# Neural-network predictions for real and hypothetical materials (not first-principles results)

ML-r2SCAN+rVV10 run on 44.3In2O3·19.7Sc2O3·19.7ZrO2·16.4ZnO glass (remark: a learned potential made the glass) finished: avg. CN of cations = 5.61
ML-r2SCAN+rVV10 run on 39.4Ta2O5·43.9WO3·12.1In2O3·4.5TiO2 glass (remark: a learned potential made the glass) finished: avg. CN of cations = 5.44
ML-r2SCAN+rVV10 run on amorphous Se51Pb49 oxide (remark: a learned potential made the glass) finished: avg. CN of cations = 4.67
ML-r2SCAN+rVV10 run on amorphous Ti57Al28Ca15 oxynitride with 25% N (remark: a learned potential made the glass) finished: avg. CN of cations = 5.20
ML-r2SCAN+rVV10 run on Al0.59Si0.41O1.019N0.458 glass (remark: a learned potential made the glass) finished: avg. CN of cations = 4.22
ML-r2SCAN+rVV10 run on amorphous C51Y49 oxide (remark: a learned potential made the glass) finished: avg. CN of cations = 5.29
ML-r2SCAN+rVV10 run on amorphous Mn71Si21Ca8 oxide (remark: a learned potential made the glass) finished: avg. CN of cations = 4.68
ML-r2SCAN+rVV10 run on Y0.84Zr0.16O0.262N0.878 glass (remark: a learned potential made the glass) finished: avg. CN of cations = 5.22
ML-r2SCAN+rVV10 run on amorphous Co86P8Al6 oxide (remark: a learned potential made the glass) finished: avg. CN of cations = 4.64
ML-r2SCAN+rVV10 run on 51.8SiO2·17.6Al2O3·21.2BaO·9.4GeO2 glass (remark: a learned potential made the glass) finished: avg. CN of cations = 4.73
ML-r2SCAN+rVV10 run on amorphous As73Ga18W9 oxide (remark: a learned potential made the glass) finished: avg. CN of cations = 4.40
ML-r2SCAN+rVV10 run on 44B2O3·40SiO2·8P2O5·8Li2O glass (remark: a learned potential made the glass) finished: avg. CN of cations = 3.50
ML-r2SCAN+rVV10 run on Si0.81Sr0.12B0.07O0.668N0.784 glass (remark: a learned potential made the glass) finished: avg. CN of cations = 4.25
ML-r2SCAN+rVV10 run on amorphous Al60P31Y9 oxide (remark: a learned potential made the glass) finished: avg. CN of cations = 4.51
ML-r2SCAN+rVV10 run on 91.3TiO2·8.7Sc2O3 glass (remark: a learned potential made the glass) finished: avg. CN of cations = 5.77
ML-r2SCAN+rVV10 run on amorphous Ta72Al19P9 oxide (remark: a learned potential made the glass) finished: avg. CN of cations = 5.17